Compound; Space group; Case; Method; Remark; Result
Bi2Te2S; R3m; at 300 K; ML-r²SCAN+rVV10; -; isotopically pure lattice thermal conductivity 1.59 W/(m K)
a-Al2O3 with a Ti3Tc metal gate; -; -; ML-r2SCAN meta-GGA; a learned potential made the glass; unrelaxed work of separation 3.58 J/m²
cubic Fe; No. 229; dilute Sc impurity; ML-r2SCAN meta-GGA; -; heat of solution from its element 0.58 eV
amorphous La0.79Zr0.21OxNy (N/(N+O) = 0.05); -; -; ML-r2SCAN meta-GGA; a learned potential made the glass; static dielectric constant 26.6
monoclinic NiP2; No. 15; Vac_P, in the growth regime where the defect forms most readily; ML-r²SCAN+rVV10 with HSE06 band edges; further charges may be stable; formation energy with Fermi level in mid gap 2.68 eV
CsKGeBr4; I4mm; -; ML-r²SCAN+rVV10; -; hole mass 0.143 m_e
triclinic Sn2Sb2Pd3Rh3Au4; No. 1; -; ML-r2SCAN meta-GGA; -; formation energy -0.28 eV/atom
orthorhombic W2BiSmO9; No. 62; F_O, in the growth regime where the defect forms most readily; ML-r²SCAN with HSE06 band edges; further charges may be stable; formation energy with Fermi level in mid gap -0.14 eV